# ML estimates for possibly hypothetical materials (not calculations)

Cu₂Ga₃Sc₃ [Cmcm, no. 63], (010) surface
functional: ML-RPBE
DFT-RPBE adsorption energy E_ads of H: -0.2 eV

As₂OSr₄ [I4/mmm, no. 139], Li_Sr, under the most favorable growth conditions for the defect
functional: ML-r2SCAN+rVV10 with HSE06 band edges
remark: further charges may be stable
defect formation energy E^f for a mid-gap Fermi level: 0.4 eV

MgAu/AlN(0001̄)
functional: ML-r2SCAN
energy per unit interface area: 1.7 J/m²

Hf13Al4Ga2Co2 [P2/m]
functional: ML-r2SCAN
bulk modulus B_0: 123 GPa

MgO₂Zn [I4₁/amd, no. 141], Cdᵢ
functional: an ML model of the study of a defect (r2SCAN, against HSE06's band edges)
remark: further charges may be stable
ΔE_f of the defect at midgap under optimal growth conditions for its formation: 6.3 eV

Ba₃Ga₂O₆ [I4/mmm, no. 139], at a temperature of 300 K
functional: ML-r2SCAN
isotopically pure κ_ph: 4 W/m-K

TiWO4 [P21/c], (010) surface
functional: ML-r2SCAN+rVV10
γ_surf: 1.6 J/m²

Cr2GaSi3 [P4mm]
functional: ML-r2SCAN
bulk modulus B_0: 190 GPa

Bi₁₁Pt₆Se₄Ti [P4₂/mnm, no. 136]
functional: ML-r2SCAN
predicted band gap E_g: 0.0 eV

Sr2CuGaO3S [P4/nmm], Cl on O's site, in the growth that favours it most
functional: ML-r2SCAN with HSE06 band edges
remark: further charges may be stable
defect formation energy E^f for a mid-gap Fermi level: 3.0 eV

O₆RaSb₂Zr [P3̄m1, no. 164]
functional: ML-r2SCANh
static dielectric constant ε_0: 11

NbO(PO4) [Pna21], (100) surface, from the bulk band edges
functional: ML-r2SCAN
valence band maximum below the vacuum level: 9.4 eV

BeGaP₂SeSi [P1̄, no. 2]
functional: ML-r2SCAN+rVV10
directionally averaged lattice thermal conductivity κ_l at room temperature for a monoisotopic composition (Peierls–Boltzmann equation, r2SCAN): 27 W/m-K

Mg2Cd3Hg3Te8 [Aea2], (111) surface, from the bulk band edges
functional: ML-r2SCAN+rVV10
valence band maximum below the vacuum level: 5.5 eV

Hf₃N₂O₃ [Cm, no. 8], Fe_Hf
functional: ML-r2SCAN with HSE06 band edges
remark: further charges may be stable
donor level (+/0) above E_v: 0.6 eV

Si₂CN₄(100) with a LiTa₃O₈(110) overlayer
functional: ML-r2SCAN+rVV10
remark: this method failed a lab check
work of separation W_sep: 1.5 J/m²

Ge/AlP interface, strained to Ge (110)
functional: ML-HSE06 + spin-orbit coupling
remark: this method failed a lab check
conduction band discontinuity ΔE_c (positive if higher in AlP): -0.3 eV

Bi2Te3 [R-3c]
functional: ML-GW (G0W0 from r2SCAN)
predicted band gap E_g: 0.8 eV

AsBe₂P [P2₁2₁2₁, no. 19]
functional: ML-r2SCAN
bulk modulus B_0: 92 GPa

CoPt(101) with a Na(110) overlayer, fit 3
functional: ML-r2SCAN+rVV10
remark: this method failed a lab check
work of separation W_sep: 1.6 J/m²

Co₂Hf₃Zr [Fmm2, no. 42]
functional: ML-r2SCAN
enthalpy of formation: -0.2 eV per atom

Ga₄Sb₂Se₉Si₄Te [P1̄, no. 2], (101) surface
functional: ML-r2SCAN
γ_surf: 0.3 J/m²

BiKO₆SrTe [C2/c, no. 15]
functional: ML-r2SCAN, quasi-harmonic to first order
r²SCAN orientation-averaged coefficient of linear thermal expansion at room temperature: 11 10⁻⁶/K

LuCo2Hf4 [I4/mmm], (211) surface
functional: ML-r2SCAN
γ_surf: 1.9 J/m²

Nb [P6₃/mmc, no. 194], dilute Ir dopant
functional: ML-r2SCAN
heat of solution with respect to the pure elemental solute: -1.6 eV

NiGa/Ge(111)
functional: ML-r2SCAN
energy per unit interface area: 0.7 J/m²

CdSc₂Se₄ [Pnma, no. 62]
functional: ML-HSE06
predicted band gap E_g: 2.1 eV

LiHBrCl [Cm]
functional: ML-r2SCAN+rVV10
m_h*: 1.9 m_e

Br₆InKMn₂ [C2/c, no. 15]
functional: ML-r2SCAN+U
G-modulus: 4.8 GPa

F-43m GaAs(110) on Pnma GdAlO3(100)
functional: ML-r2SCAN+rVV10 with HSE06 band edges
remark: 4f levels left out
valence band discontinuity ΔE_v (positive if higher in GaAs): 3.9 eV

MgIn₂S₄(100)/KTaO₃(100)
functional: ML-r2SCAN+rVV10 with HSE06 band edges
valence band discontinuity ΔE_v (positive if higher in MgIn₂S₄): 0.9 eV

Hg0.4375Cd0.5625S/In0.5625Ga0.4375As on In0.875Al0.125As(001)
functional: ML-HSE06 + spin-orbit coupling
remark: this method failed a lab check
conduction band discontinuity ΔE_c (positive if higher in In₀.₅₆₂₅Ga₀.₄₃₇₅As): 0.2 eV